Output of a DFT surrogate for materials that may not exist.

When a Zr(0001) contact on NaCl(100) is calculated with ML-r²SCAN+rVV10 with HSE06 band edges (remark: this method failed a lab check), the Ec − EF at the interface is 1.25 eV.

We ran ML-r²SCAN+rVV10 with HSE06 band edges on a PtSi(101) contact on ZnGa2O4(100) (remark: this method failed a lab check) and found that its Ec − EF at the interface is 0.85 eV.

When a Sb(0001) contact on BiS2(10-1) is calculated with ML-r²SCAN+rVV10 with HSE06 band edges (remark: this method failed a lab check), the Ec − EF at the interface is 0.36 eV.

We ran ML-r²SCAN+rVV10 with HSE06 band edges on I41/amd Zr9S2(101) on Fm-3m MgO(100) (remark: this method failed a lab check) and found that its Ec − EF at the interface is 2.06 eV.